Estimated by a model fitted to DFT

| Crystal | Space group | System | Functional | Result |
|---|---|---|---|---|
| wurtzite gallium nitride | P63mc, no. 186 | V_N–V_N pair | ML-estimated DFT-HSE06 | association energy for (V_N–V_N)^× formed from V_N^× + V_N^× (energy cost of separating the pair) 1.07 eV |
| zinc-blende Si0.5Ge0.5 | F-43m, no. 216 | Fe_i–Fe_i pair, ordered alloy | surrogate DFT-HSE06 | association energy for p-type limit, EF = Ev (energy cost of separating the pair) 0.1 eV |
| wurtzite aluminum nitride | - | H_i–Ti_Al pair | ML-predicted DFT-HSE06 | association energy for (Ti_Al–H_i)′′ formed from Ti_Al′ + H_i′ (energy cost of separating the pair) 0.02 eV |
| ordered Hf0.5Zr0.5O2 | Pc, no. 7 | Mg_Zr–Br_O pair, ordered alloy | ML-DFT-HSE06 | association energy for (Br_O–Mg_Zr)^• formed from Br_O^• + Mg_Zr^× (energy cost of separating the pair) 1.81 eV |